Approximate values from a learned model

With ML-r²SCAN+U, we obtain for the (20-1) surface of Ca3P2O8 [C2/m] an ionization potential of 5.7 eV. Calculations on GdCuS<sub>2</sub>(0 1 0) [P2<sub>1</sub>/c, No. 14] with ML-r2SCAN yield an ionization potential of 4.8 eV. With ML-r2SCAN, we obtain for PbAl<sub>4</sub>O<sub>8</sub>(1 0 0) [I-4, No. 82] an ionization potential of 7.4 eV. Calculations on RbKSn<sub>2</sub>O<sub>3</sub>(1 0 0) [P2<sub>1</sub>3, No. 198] with ML-r²SCAN+rVV10 yield an ionization potential of 3.2 eV. With ML-r2SCAN, we obtain for the (20-1) surface of Y3O4F [Cc] an ionization potential of 6.0 eV. With ML-r2SCAN, we obtain for RbKGa<sub>2</sub>O<sub>4</sub>(0 1 0) [Pbca, No. 61] an ionization potential of 4.1 eV. Calculations on RbAgYBr<sub>5</sub>(1 0 -1) [C2/c, No. 15] with ML-r²SCAN+rVV10 yield an ionization potential of 6.5 eV. With ML-r²SCAN+rVV10, we obtain for the (01-11) surface of In2Ga2O3(AsO4)2 [P321] an ionization potential of 7.7 eV. With ML-r²SCAN+rVV10, we obtain for the (0001) surface of Mg2In2Se5 [P-3m1] an ionization potential of 5.5 eV. With ML-PBEsol, we obtain for the (110) surface of NaAl(PO4)F [C2/c] an ionization potential of 7.2 eV. With ML-r²SCAN+rVV10, we obtain for the (1 1 -2) face of lithium orthotantalate (Li<sub>3</sub>TaO<sub>4</sub>) [C2/c, No. 15] an ionization potential of 6.5 eV. With ML-r2SCAN, we obtain for the (1 1 0) face of germanium monoxide (GeO) [P4<sub>2</sub>/mnm, No. 136] an ionization potential of 5.0 eV. Calculations on ZnV<sub>4</sub>O<sub>11</sub>(0 1 0) [Cmcm, No. 63] with ML-r2SCAN yield an ionization potential of 8.9 eV. With ML-r2SCAN, we obtain for a (110)-oriented surface of Ca2InNbGe2O10 [P-1] an ionization potential of 6.8 eV. Calculations on Ba<sub>3</sub>TeO<sub>4</sub>Br<sub>2</sub>(1 0 0) [Amm2, No. 38] with ML-r2SCAN yield an ionization potential of 5.3 eV. Calculations on Sr<sub>2</sub>InRuO<sub>6</sub>(1 0 -2) [P2<sub>1</sub>/c, No. 14] with ML-r2SCAN yield an ionization potential of 4.6 eV.